Machine-learning estimates for materials that may not exist.

Task: estimate the ML-HSE06 + SOC result for the Ge0.9375Si0.0625–Sn0.03125Ge0.96875 heterointerface, (110) orientation, at the in-plane lattice constant of Ge (remark: this method failed a lab check).
Answer: valence band discontinuity ΔE_v (positive if higher in Si0.0625Ge0.9375) -0.12 eV

Task: estimate the ML-HSE06 + SOC result for the Al0.375In0.625Sb–Al0.25In0.75Sb heterointerface, (001) orientation, at the in-plane lattice constant of In0.625Al0.375Sb (remark: this method failed a lab check).
Answer: valence band discontinuity ΔE_v (positive if higher in In0.625Al0.375Sb) -0.06 eV

Task: estimate the ML-HSE06 + SOC result for the In0.75Al0.25As0.1875P0.8125–MgS heterointerface, (110) orientation, at the in-plane lattice constant of GaAs (remark: this method failed a lab check).
Answer: valence band discontinuity ΔE_v (positive if higher in In0.75Al0.25As0.1875P0.8125) 2.32 eV

Q: What does ML-HSE06 + SOC give for the In0.75Al0.25As0.3125P0.125Sb0.5625–MgTe0.5625S0.4375 heterointerface, (110) orientation, at the in-plane lattice constant of Hg0.625Mg0.375Se (remark: this method failed a lab check)?
A: The valence band discontinuity ΔE_v (positive if higher in In0.75Al0.25As0.3125P0.125Sb0.5625) is 1.46 eV.

Task: estimate the ML-HSE06 + SOC result for Si0.15625Ge0.78125Sn0.0625/GaAs0.625P0.1875Sb0.1875 on Ge(110) (remark: this method failed a lab check).
Answer: valence band discontinuity ΔE_v (positive if higher in Si0.15625Ge0.78125Sn0.0625) 0.37 eV

Task: estimate the ML-HSE06 + SOC result for the Ga0.3125In0.6875As–Mg0.8125Zn0.1875Te heterointerface, (001) orientation, at the in-plane lattice constant of ZnTe (remark: this method failed a lab check).
Answer: valence band discontinuity ΔE_v (positive if higher in In0.6875Ga0.3125As) 0.59 eV

Q: What does ML-HSE06 + SOC give for the Ge–In0.4375Al0.4375Ga0.125P heterointerface, (110) orientation, at the in-plane lattice constant of InP (remark: this method failed a lab check)?
A: The valence band discontinuity ΔE_v (positive if higher in Ge) is 1.15 eV.

Task: estimate the ML-HSE06 + SOC result for the In0.25Al0.6875Ga0.0625As–Hg0.1875Cd0.5Mg0.3125S heterointerface, (001) orientation, at the in-plane lattice constant of Zn0.6875Cd0.3125S (remark: this method failed a lab check).
Answer: valence band discontinuity ΔE_v (positive if higher in In0.25Al0.6875Ga0.0625As) 1.31 eV

Q: What does ML-HSE06 + SOC give for Hg0.375Mg0.625Te/Hg0.375Mg0.625S0.4375Te0.5625 on CdTe(001) (remark: this method failed a lab check)?
A: The valence band discontinuity ΔE_v (positive if higher in Hg0.375Mg0.625Te) is 0.10 eV.

Task: estimate the ML-HSE06 + SOC result for the Al0.0625Ga0.9375As0.25Sb0.75–Cd0.875Mg0.125S0.6875Se0.3125 heterointerface, (001) orientation, at the in-plane lattice constant of InP (remark: this method failed a lab check).
Answer: valence band discontinuity ΔE_v (positive if higher in Al0.0625Ga0.9375As0.25Sb0.75) 1.87 eV

Q: What does ML-HSE06 + SOC give for the Ga0.3125In0.6875As–Ga0.625Al0.375Sb heterointerface, (110) orientation, at the in-plane lattice constant of GaSb (remark: this method failed a lab check)?
A: The valence band discontinuity ΔE_v (positive if higher in In0.6875Ga0.3125As) is -0.37 eV.

Q: What does ML-HSE06 + SOC give for In0.25Al0.75N/In0.0625Ga0.9375N on AlN(0001) (remark: this method failed a lab check)?
A: The valence band discontinuity ΔE_v (positive if higher in In0.25Al0.75N) is -0.27 eV.